Machine-learning estimates, not calculations

formula, theory, remark, result
rock salt-structured HfC (001) covered by RuAl (110), estimated r2SCAN+rVV10, "this method has passed no lab check, and failed one on pairs that react", separation work 3.14 J/m^2
rock salt-structured NaF (001) covered by Fe (110), estimated r2SCAN+rVV10, this method failed a lab check: a work of adhesion's change between two substrates, separation work 0.46 J/m^2
TaTe₄ (110) (P4/mcc) on a Ta₃B₂ (100) (P4/mbm) substrate, estimated r2SCAN+rVV10, -, ideal work of separation (W_sep) 2.63 J/m^2
PdAs₂ (110) (Pa3̄) on a ScB₂ (101̄1) (P6/mmm) substrate, estimated r2SCAN+rVV10, -, ideal work of separation (W_sep) 2.29 J/m^2
P-6m2 MoC(10-11) on I4mm BaSrTi2O6(100) [perovskite (110)], estimated r2SCAN+rVV10, this method failed a lab check: work of separation, ideal work of separation (W_sep) 2.17 J/m^2
Fd-3m LaNi2(111) on P21/c Co2Al9(001), estimated r2SCAN+rVV10, -, ideal work of separation (W_sep) 2.55 J/m^2
ZrW₂ (110) (Fd3̄m) on a Rb₂Te (110) (Fm3̄m) substrate, estimated r2SCAN+rVV10, this method failed a lab check: work of separation, ideal work of separation (W_sep) 1.01 J/m^2
Si-ended caesium chloride-structured RuSi (111) covered by Ni (001), estimated r2SCAN+rVV10, "this method has passed no lab check, and failed one on pairs that react", separation work 4.21 J/m^2